# Estimates from a network trained on simulations for known or invented materials (not first-principles results)

compound & symmetry & case & functional & remark & result \\
\hline
C1 Mo3 Rh3 & Fd-3m & - & ML-r²SCAN & - & Drude plasma frequency 3.1 eV \\
B1 Bi18 Ge4 N1 Zr30 & P31m & - & ML-r²SCAN & - & shear elastic modulus 60 GPa \\
In0.125Al0.8125Ga0.0625N/In0.3125Al0.6875N heterojunction, strained to AlN (0001) & - & - & ML-HSE06 + SOC & this method failed a lab check & hole barrier from In0.125Al0.8125Ga0.0625N into In0.3125Al0.6875N -0.5 eV \\
β-AlIn0.5Ga0.5Se3/β-Ga2O3 heterojunction, strained to β-Ga2O3 (010) & - & - & an ML model of a dielectric-dependent hybrid + SOC & this method failed a lab check & hole barrier from β-AlIn0.5Ga0.5Se3 into β-Ga2O3 0.3 eV \\
bilayer of Ni2SbTe2 & - & - & ML-r2SCAN+rVV10 & this method failed a lab check & work of separation 0.42 J m-2 \\
Be2 N2 Zn1 & I4/mmm & neutral nitrogen vacancy, N-rich conditions & ML-r²SCAN & - & ΔE_f 2.9 eV \\
a-Ge55S45 (at.%) & - & - & an ML model of a learned potential & - & density (d) 3.7 g/cm³ \\
Ag1 Ga8 Zn6 & R-3 & - & ML-r²SCAN & - & Drude plasma frequency 6.3 eV \\
Al2 Fe5 Si1 & I4/mmm & - & ML-r²SCAN & - & estimated energy gap 0.0 eV \\
Cu2 S4 V1 & P-42m & (001) surface plane & ML-GGA-PBEsol & - & workfunction 6.0 eV \\
CuScSe2 & P3m1 & - & ML-r²SCAN & - & bulk modulus B 76 GPa \\
As2 Mg2 Zn1 & P42mc & - & ML-HSE06+D3 & - & E_form -0.5 eV atom⁻¹ \\
Cr1 La8 V2 W1 & I-4m2 & - & ML-r²SCAN & - & bulk modulus B 35 GPa \\
orthorhombic ZrSi2(001)/orthorhombic SrN6(001) contact, fit 4 & - & - & ML-r2SCAN+rVV10 with HSE06 band edges & this method failed a lab check & Schottky barrier Φ_n 1.8 eV \\
Al1 Re1 Si1 & P4/nmm & (001) surface plane & an ML model of the study of adsorption in HSE06 (starting from r2SCAN's structures) & - & E_ads of NH3 (HSE06) -1.1 eV \\
NiAl3 & P63/mmc & - & ML-r²SCAN & - & bulk resistivity at room temperature 11 μΩ·cm \\
hexagonal Hf5Ge3(10-10) on tetragonal HfSiO4(110) & - & - & ML-r2SCAN+rVV10 & this method failed a lab check & work of separation 2.1 J m-2 \\
Sb1 Se6 Te2 & P-31m & (11-20) surface plane & ML-r²SCAN & - & workfunction 5.1 eV \\
Sr2YNbO6 & P21/c & - & ML-r²SCAN & - & estimated energy gap 3.8 eV \\
Ba1 Ge1 O6 W1 & P-31c & - & ML-r²SCAN & - & electron band mass 0.9 m0 \\
Al6 Mg4 O12 S1 & I-43m & - & ML-HSE & - & ε_∞ 2.6 \\
Ac1 Be1 Fe1 Ge2 & I-4m2 & - & ML-r²SCAN & - & estimated energy gap 0.0 eV \\
Al1 Cu2 In1 S4 & I-4 & hydrogen at an interstitial site, in the growth limit that most favours this defect & ML-r2SCAN with HSE06 band edges & further charges may be stable & energy of defect formation with the Fermi level at the gap centre 1.7 eV \\
a-As12Sb11Se57S20 (at.%) & - & - & ML-r2SCAN+D3 & a learned potential made the glass & estimated bandgap without tail states 1.4 eV \\